Cd at the Ga position (CdGa) in Cu₂GaAlSe₂S₂ in #5 (in the growth that favours it most) was studied in ML-r²SCAN with HSE06 band edges (remark: further charges may be stable), where its E_form (E_F at midgap) equals 0.12 eV.